Surrogate-model predictions for real and hypothetical materials

interface between Pt(001) and LaGaO₃(100)
functional: ML-r²SCAN+rVV10 with HSE06 band edges
Schottky barrier Φn: 2.7 eV

interface between Rh(111) and corundum-structured Ga₂O₃(011̄2)
functional: ML-r²SCAN+rVV10 with HSE06 band edges
Schottky barrier Φn: 1.7 eV

Sb(0001) on BaO-ended BaSnO3(001) (cubic perovskite structure)
functional: ML-r²SCAN+rVV10 with HSE06 band edges
Schottky barrier Φn: 0.6 eV

NiAl(110) on BeAl2O4(101) (olivine structure)
functional: ML-r²SCAN+rVV10 with HSE06 band edges
Schottky barrier Φn: 4.3 eV

interface between Mg(0001) and anatase-structured TiO₂(101)
functional: ML-r²SCAN+rVV10 with HSE06 band edges
Schottky barrier Φn: 0.0 eV

interface between Os(0001) and ScPO₄(100)
functional: ML-r²SCAN+rVV10 with HSE06 band edges
Schottky barrier Φn: 2.4 eV

K(110) on Si2N2O(010) (sinoite structure)
functional: ML-r²SCAN+rVV10 with HSE06 band edges
Schottky barrier Φn: 3.1 eV

Ir(001) on MgWO4(−111) (wolframite structure)
functional: ML-r²SCAN+rVV10 with HSE06 band edges
Schottky barrier Φn: 1.3 eV

interface between Cu₃Au(111) and MgWO₄(1̄11)
functional: ML-r²SCAN+rVV10 with HSE06 band edges
Schottky barrier Φn: 0.8 eV

interface between CuZn(110) and diamond-structured C(001)
functional: ML-r²SCAN+rVV10 with HSE06 band edges
Schottky barrier Φn: 4.5 eV

interface between Ir(111) and YTaO₄(1̄11)
functional: ML-r²SCAN+rVV10 with HSE06 band edges
Schottky barrier Φn: 2.4 eV

interface between Pt(111) and Ta₃N₅(011)
functional: ML-r²SCAN+rVV10 with HSE06 band edges
Schottky barrier Φn: 0.6 eV